# Output of a DFT surrogate for real and hypothetical materials (not calculations)

Crystal, Space group, Case, Theory, Ionization potential (IP) [eV]
LiRa₄Sb₃O₁₂(110) surface, "Im-3m, no. 229", from the bulk band edges, ML-hybrid DFT (HSE06), 6.77
mercury selenide (HgSe), "P3₂21, no. 154", "(10-10) slab, from the bulk band edges", ML-hybrid DFT (HSE06), 5.90
Ca₃Ga₂N₄(100) surface, "C2/c, no. 15", from the bulk band edges, ML-hybrid DFT (HSE06), 2.72
Sr₃CdTa₂O₉(0001) surface, "P-3m1, no. 164", from the bulk band edges, ML-hybrid DFT (HSE06), 4.83
Sr2Ag2ZrS5, C2/m, "(010) surface, from the bulk band edges", ML-hybrid DFT (HSE06), 4.97
ZrHg₂CdSe₄(102) surface, "I-42m, no. 121", from the bulk band edges, ML-hybrid DFT (HSE06), 5.86
Ba₂BiTaO₆(211) surface, "Fm-3m, no. 225", from the bulk band edges, ML-hybrid DFT (HSE06), 4.95
Li₁₆Ta₂ON₈(10-14) surface, "R-3, no. 148", from the bulk band edges, ML-hybrid DFT (HSE06), 4.31
Sr₂MnPtO₄(02-21) surface, "P-3, no. 147", from the bulk band edges, ML-DFT (r2SCAN), 3.51
BaZn(CO₃)₂(0001) surface, "R-3, no. 148", from the bulk band edges, ML-DFT (r2SCAN), 6.19
C₅H₁₁NO(010) surface, "Fdd2, no. 43", from the bulk band edges, ML-DFT (r2SCAN), 5.49
GeSbSe, P21, "(100) surface, from the bulk band edges", ML-hybrid DFT (HSE06), 5.22
Sr₂VMoO₆(301) surface, "P2₁/c, no. 14", from the bulk band edges, ML-hybrid DFT (HSE06), 4.56
Ca2Cu2Te3, Pnma, "(101) surface, from the bulk band edges", ML-hybrid DFT (HSE06), 4.73
BeCdTe₂(100) surface, "P2₁/m, no. 11", from the bulk band edges, ML-hybrid DFT (HSE06), 5.50
Y3ScO6, Ia-3, "(201) surface, from the bulk band edges", ML-DFT (r2SCAN), 5.62